All values below are estimates from a machine-learned model of what the named method would give, not calculations or measurements. Some random noise has been added.

If you need the pair dissociation energy (energy needed to split the neutral pair into isolated neutral defects) for a pair of adjacent defects in rutile SnO2 comprising As substituting for O and an interstitial Zn atom, ML-predicted HSE06 gives 1.3 eV.
The ML-predicted r2SCAN relaxed separation work (lower of the values for leaving the impurity on the film or on the substrate) for the Ti(0001)/rutile-type ZnF2(100) boundary decorated with Mg at a dose of 1.1e15 cm^-2 (remark: not checked against measurements) is 1.6 J/m2.
Estimated relaxed work of separation (impurity left on the energetically preferred surface) for the In(101)/C-ended W2C(110) (ζ-Fe2N structure) junction incorporating 2.5e14 atoms/cm² of O (remark: this method has passed no lab check, and failed one on pairs that react) (ML-predicted r2SCAN+rVV10): 1.42 J/m².
When the defect in germanium made by adding an extra C atom between lattice sites to a vacancy with four Al on neighbouring lattice sites is treated with ML-predicted HSE06, the trapping energy (energy released when the neutral cluster binds one more neutral interstitial) is 5.8 eV.
Method: ML-predicted HSE06; property: binding energy (drop in energy from two distant neutral defects to one neutral pair); structure: substitutional Sr immediately neighbouring a single O atom replacing Si in Si; value: 3.5 eV.
For reference, the ML-predicted r2SCAN work of separation after relaxation for Cd(0001) on SiC(110) (zinc blende structure) with an amount of Zr equivalent to 1 ML between them (remark: not checked against measurements) is about 2.28 J/m2.
Q: What is the ML-predicted HSE06 neutral complex binding energy for a pair of adjacent defects in hafnon, HfSiO4 comprising the C-on-Si substitution and one Sb atom in place of a host O atom? A: about 2.20 eV.
For Mg occupying one Si site at the boundary between Si(001) and a film of VIr (relaxed from COD 2310206) (remark: an idealized interface), we find the ML-predicted r2SCAN bulk-to-interface segregation energy to be -3.67 eV.
Our ML-predicted HSE06 estimate of the defect-defect binding energy for N occupying one P site and O on the P sublattice in adjacent positions in the GaP lattice (remark: all defects neutral) is 0.5 eV.
For the interfacial work of separation of NiAl(110) on WB(112) (α-MoB structure) with C at an areal density of 10.4 nm^-2 trapped beneath the film (remark: not checked against measurements), ML-predicted r2SCAN yields about 2.1 J/m².
The ML-predicted HSE06 data give the total binding energy (fully separated minus clustered, neutral charge states throughout) for the AlIn2V complex in germanium as 2.4 eV.
